Estimates for ideal, clean interfaces

According to ML-estimated r²SCAN+rVV10, orthorhombic MoGe$_2$(100) with a body-centered cubic Nb(100) overlayer has a W$_{sep}$ of 4.66 J/m^2.
According to ML-estimated r²SCAN+rVV10, Pb(111) on Ta-ended Ta2B(001) (CuAl2 structure) (remark: this method has passed no lab check, and failed one on pairs that react) has a W$_{sep}$ of 2.44 J/m^2.